Compound & Space group & Theory & Work function [eV] \\
\hline
(20$\bar{2}$5) B$_{2}$LaPt$_{3}$Si$_{3}$ surface & R$\bar{3}$m & ML-DFT (r2SCAN) & 4.2 \\
(110) Al$_{3}$Nb$_{12}$W surface & Pmmm & ML-DFT (r2SCAN) & 4.0 \\